## Ca<sub>2</sub>Al<sub>2</sub>Hf<sub>2</sub>O<sub>9</sub> (Pbcn), Hf-site Nb (Nb<sub>Hf</sub>)
ML-HSE06 hybrid DFT results
remark: further charges may be stable
transition level above valence band (0/-1): 5.1 eV

## Ti2SnO5 (I4mm), interstitial Ti
ML-r2SCAN with HSE06 band edges results
remark: further charges may be stable
transition level above valence band (0/-1): 2.1 eV

## Sn<sub>2</sub>O(CN<sub>2</sub>) (Pccn), Sn-site In (In<sub>Sn</sub>)
ML-r2SCAN with HSE06 band edges results
remark: further charges may be stable
transition level above valence band (0/-1): 0.4 eV

## AgLaTe<sub>2</sub> (I-42d), Ag vacancy (V<sub>Ag</sub>)
ML-HSE06 hybrid DFT results
remark: further charges may be stable
transition level above valence band (0/-1): 0.0 eV

## Ba<sub>5</sub>Ga<sub>6</sub>O<sub>14</sub> (Cmc2<sub>1</sub>), Ba on the Ga site (Ba<sub>Ga</sub>)
ML-r2SCAN with HSE06 band edges results
remark: further charges may be stable
transition level above valence band (0/-1): 1.6 eV

## Ag2ZnIn2S5 (Cm), Li on Zn's site
ML-r2SCAN with HSE06 band edges results
remark: further charges may be stable
transition level above valence band (0/-1): 0.1 eV

## K<sub>3</sub>Al<sub>2</sub>As<sub>3</sub> (P2<sub>1</sub>/m), Al-site Si (Si<sub>Al</sub>)
ML-DD-RSH-CAM results
remark: further charges may be stable
transition level above valence band (0/-1): 2.0 eV

## Al4TiO8 (C2/m), V on Ti's site
ML-r2SCAN with HSE06 band edges results
remark: further charges may be stable
transition level above valence band (0/-1): 3.3 eV